# Machine-learning estimates for possibly hypothetical materials (not calculations)

Compound & Symmetry & System & Method & Remark & Result \\
\hline
LaIrO3 & Pnma & calculated at 300 K & ML-r2SCAN & - & isotopically pure lattice thermal conductivity 6.7 W/(m K) \\
amorphous SiO2-P2O5-SrO-TiO2 (24.2 mol% P2O5, 17.4 mol% SrO and 9.9 mol% TiO2, balance SiO2) & - & - & ML-r²SCAN+rVV10 & a learned potential made the glass & density 2.81 g/cm³ \\
Ti9Se2(010) on an InSiTe3(0001) substrate & - & - & ML-r²SCAN+rVV10 with HSE06 band edges & this method failed a lab check & electron barrier 0.05 eV \\
WC(10-10) on a hexagonal GaN(0001)B substrate, coincidence cell 4 & - & - & ML-r²SCAN+rVV10 with HSE06 band edges & this method failed a lab check & electron barrier 0.72 eV \\
Sr4Th3UN8 & R-3m & (01-18)-oriented surface & ML-r2SCAN & - & surface energy 0.77 J/m² \\
amorphous Al50Si47Y3 oxynitride with 50% N & - & - & ML-r²SCAN+rVV10 & a learned potential made the glass & Young's modulus 181 GPa \\
Be in Ti at 900 K & - & - & ML-r2SCAN & - & free energy of segregation to grain boundaries -0.38 eV \\
Ag & Fm-3m & dilute As solute & ML-r2SCAN & - & heat of solution from its element 0.39 eV \\